Rough figures, taken from calculations and perturbed at random

With approximate r2SCAN, we obtain for As_int^+5 in HfO2 (Pca21) (polar orthorhombic) a migration enthalpy (along [0 0 1]) of 2.43 eV.